ML-HSE06+SOC predicts that the junction between Hg₀.₁₈₇₅Zn₀.₈₁₂₅S₀.₂₅Se₀.₇₅ and In₀.₆₈₇₅Ga₀.₃₁₂₅As on a (001) GaAs substrate (remark: this method failed a lab check) has a band offset CBM(In₀.₆₈₇₅Ga₀.₃₁₂₅As) − CBM(Hg₀.₁₈₇₅Zn₀.₈₁₂₅S₀.₂₅Se₀.₇₅) of -0.3 eV.